ML estimates for possibly hypothetical materials (not calculations):

[ML-r2SCAN+rVV10] amorphous La58Ti30Zr12 oxide (remark: a learned potential made the glass): mass density ρm = 5.60 g/cm³
[ML-r2SCAN+rVV10] amorphous Si94Ni6 oxide (remark: a learned potential made the glass): mass density ρm = 2.29 g/cm³
[ML-r2SCAN+rVV10] (HfO2)0.663(La2O3)0.093(SiO2)0.174(Al2O3)0.07 glass (remark: a learned potential made the glass): mass density ρm = 7.24 g/cm³
[ML-r2SCAN+rVV10] amorphous B42Ta29Hf29 oxide (remark: a learned potential made the glass): mass density ρm = 6.11 g/cm³